Formula, Symmetry, Functional, Predicted E_g [eV]
CdH31C26S3N6O4, R3m, ML-HSE06, 1.5
Mg19Cs2Te20, P-4m2, ML-HSE06, 2.5
YBiMgPdO6, P21, ML-HSE06, 2.7
Sr2Ca4N3Br3, P-3m1, ML-HSE06, 3.2
Zr8Ba8Rb3CsN16Cl4, P-1, ML-HSE06, 2.1
C14H28Li4O20, Ama2, ML-HSE06, 6.5
ScAgO2, P63/mmc, ML-HSE06, 3.6
Au4SiP, P-1, ML-HSE06, 0.0
PtSi3P4, I-42m, ML-DD-RSH-CAM, 0.7
YZn2O4, C2/c, ML-HSE06, 2.4
MgK2Br4, I4/mmm, ML-HSE06, 5.1
InSb5O9, P-3, ML-G0W0 with spin-orbit coupling, 4.0